ThO2 (110) (fluorite structure) with a Sn (100) overlayer by ML-r²SCAN+rVV10 with HSE06 band edges -> Schottky barrier height for electrons 2.66 eV
Li2MgTiO4 (space group I-42m) by ML-HSE06 -> estimated band gap 6.24 eV
Si(NH3)2F4 (space group P21/c) by ML-r²SCAN+rVV10 -> rigidity modulus 10.9 GPa
CoAg2 (space group Pnma) by ML-r²SCAN -> rigidity modulus 38.2 GPa
MgLiP (space group Pnma), Na replacing Li (NaLi), defect formation energy minimized over growth conditions by ML-r²SCAN with HSE06 band edges (remark: further charges may be stable) -> energy of defect formation with the Fermi level at the gap centre 0.31 eV
monolayer SnO on graphite by ML-r²SCAN+rVV10 with HSE06 band edges (remark: this method failed a lab check) -> Schottky barrier height for electrons 2.38 eV
orthorhombic InGaN2 (100) [wurtzite (11-20)] on top of cubic InP (110) by ML-r²SCAN+rVV10 with HSE06 band edges -> valence band offset ΔE_v (positive if lower in the substrate) -0.59 eV
FeIrPt2 (space group R3m) by ML-r²SCAN -> bare plasma frequency ω_pl 6.01 eV